Rough figures, taken from calculations and perturbed at random

approximate HSE06 predicts that the Ca_Zr-Ca_Zr complex in monoclinic ZrO2 (remark: the host may rearrange around Ca_Zr–Ca_Zr(+1); a lower state of Ca_Zr–Ca_Zr(+1) may be missing; the host may rearrange around Ca_Zr(0)) has an equilibrium binding energy at the host's own trapped hole's level of 1.07 eV.

approximate HSE06 predicts that a nearest-neighbor pair of an In_Sn substitution and an Al_Sn substitution in tetragonal rutile SnO2 (remark: the host may rearrange around Al_Sn–In_Sn(+1)) has a pair binding energy (Al_Sn(+1) + In_Sn(0) → Al_Sn–In_Sn(+1)) of 1.48 eV.

approximate HSE06 predicts that Be on B's site next to Si on As's site in c-BAs has a binding energy of the neutral pair of 0.38 eV.

approximate HSE06 gives C on O's site next to Ti on Ga's site in β-Ga2O3 a complex binding energy for total charge +1 of 0.06 eV.

approximate HSE06 gives an In_Si substitution beside an In atom occupying a Si site in diamond cubic Si (space group Fd-3m) a binding energy of the neutral pair of 0.69 eV.

approximate HSE06 gives the Al_Si-B_Si pair in 3C-SiC (remark: Al_Si(0) may not be converged) a neutral binding energy of -0.03 eV.

approximate HSE06 predicts that the As_Ge-Sb_Ge pair in rutile GeO2 has a pair binding energy (As_Ge(+1) + Sb_Ge(+1) → As_Ge–Sb_Ge(+2)) of -0.13 eV.

approximate HSE06 predicts that B substituting for Ga directly beside substitutional Cd on the Ga site in α-GaN has a pair binding energy at total charge 0 of -0.23 eV.

approximate HSE06 predicts that the Si_N substitutional defect as a nearest neighbour of one O atom in place of a host N atom in beta-Si3N4 (remark: some electrons of O_N–Si_N(-4) may be the host's own; O_N–Si_N(-4) may not be converged; the host may rearrange around O_N(-3); some electrons of O_N(-3) may be the host's own) has a stabilization energy of the pair in O_N(-3) + Si_N(-1) → O_N–Si_N(-4) of 0.11 eV.

approximate HSE06 gives F on O's site next to a vacancy of O in hafnon, HfSiO4 a binding energy of the +3 complex of 0.61 eV.

approximate HSE06 predicts that Si at a site normally held by Hf and the W-on-Hf substitution side by side in monoclinic HfO2 has a binding energy (positive if they attract) (Si_Hf(-1) + W_Hf(0) → Si_Hf–W_Hf(-1)) of -0.25 eV.

approximate HSE06 gives Ca on Al's site next to Hf on Al's site in α-Al2O3 an energy lowering upon pairing, Ca_Al(-1) + Hf_Al(+1) → Ca_Al–Hf_Al(0) of 0.61 eV.

approximate HSE06 gives one Na atom in place of a host Cu atom and a vacancy on the O sublattice side by side in cuprite Cu2O a binding energy (positive if they attract) (Na_Cu(0) + v_O(0) → Na_Cu–v_O(0)) of -0.35 eV.

approximate HSE06 predicts that O occupying one As site next to the C-on-As substitution in B3 AlAs has a fixed-charge binding energy for C_As(-1) + O_As(+1) → C_As–O_As(0) of 1.1 eV.

approximate HSE06 predicts that a complex of C in place of one O atom and La substituting for Zr in HfZrO4 (space group Pc) (an ordered alloy) has a fixed-charge binding energy (q = 0) of 1.19 eV.

approximate HSE06 gives a single C atom replacing As as a nearest neighbour of Cu on the Ga sublattice in zinc-blende GaAs a fixed-charge binding energy (q = -2) of -0.54 eV.

approximate HSE06 predicts that a nearest-neighbor pair of a V_Si vacancy and a vacancy on the Si site in zinc-blende SiGe (space group F-43m) (an ordered alloy) (remark: v_Si–v_Si(0) can rearrange into a lower defect; v_Si–v_Si can rearrange into a lower defect) has a binding energy (positive if they attract) (between neutral defects) of 1.27 eV.

approximate HSE06 predicts that the Ga_In-Ti_In complex in bixbyite In2O3 has a reaction energy gain for Ga_In(+1) + Ti_In(+1) → Ga_In–Ti_In(+2) of -0.09 eV.

approximate HSE06 gives the nearest-neighbour pair of a vacancy left by a missing W atom and C at a site normally held by S in 2H-WS2 a binding energy (attraction positive) for C_S(0) + v_W(0) → C_S–v_W(0) of 1.79 eV.

approximate HSE06 gives the nearest-neighbour pair of the F-on-O substitution and a single Zr atom replacing La in hexagonal La2O3 an energy released by the reaction F_O(+1) + Zr_La(+1) → F_O–Zr_La(+2) of 0.2 eV.

approximate HSE06 gives the O_F-V_F pair in fluorite CaF2 a binding energy for O_F(-1) + v_F(+1) → O_F–v_F(0) of 0.8 eV.

approximate HSE06 gives substitutional Mg on the Sc site next to the Zr-on-Sc substitution in bixbyite Sc2O3 a binding energy (positive if they attract) (Mg_Sc(-1) + Zr_Sc(+1) → Mg_Sc–Zr_Sc(0)) of 0.28 eV.

approximate HSE06 predicts that Li on Al's site next to S on N's site in wurtzite AlN (space group P63mc) has a pair binding energy at total charge +2 of 1.15 eV.

approximate HSE06 predicts that an interstitial H atom with Ge at a site normally held by Y as its nearest neighbour in bixbyite Y2O3 has a binding energy (positive if they attract) (Ge_Y(-1) + H_i(-1) → Ge_Y–H_i(-2)) of -0.07 eV.

approximate HSE06 gives a nearest-neighbor pair of Sn on the In site and substitutional Si on the Ga sublattice in CuAu-I ordered InGaAs2 (an ordered alloy) a reaction energy gain for Si_Ga(+1) + Sn_In(+1) → Si_Ga–Sn_In(+2) of -0.11 eV.

approximate HSE06 gives the S_O substitutional defect directly beside the F_i defect in alpha-quartz SiO2 (remark: F_i can rearrange into a lower defect) a fixed-charge binding energy for S_O(0) + F_i(-1) → S_O–F_i(-1) of 0.44 eV.

approximate HSE06 gives substitutional W on the In sublattice paired with a V_Zn vacancy in crystalline InGaZnO4, with Ga and Zn ordered in rows (remark: W_In(+3) may not be converged) a binding energy (attraction positive) for W_In(+3) + v_Zn(-2) → W_In–v_Zn(+1) of 2.03 eV.

approximate HSE06 predicts that O on N's site next to O on N's site in h-BN has a binding energy (positive if they attract) (O_N(0) + O_N(0) → O_N–O_N(0)) of 1.87 eV.

approximate HSE06 predicts that one N atom in place of a host O atom as a nearest neighbour of Na at a site normally held by Sn in α-SnO has a binding energy (positive if they attract) (Fermi level at mid-gap) of -0.77 eV.

approximate HSE06 predicts that the C-on-Ge substitution paired with the Li_i defect at nearest-neighbour distance in diamond-cubic Ge has a binding energy for E_F pinned at the conduction band's bottom of -0.38 eV.

approximate HSE06 gives one Al atom in place of a host Mg atom adjacent to substitutional Ti on the Mg site in MgO (space group Fm-3m) a binding energy (positive if they attract) (Al_Mg(+1) + Ti_Mg(+2) → Al_Mg–Ti_Mg(+3)) of -1.12 eV.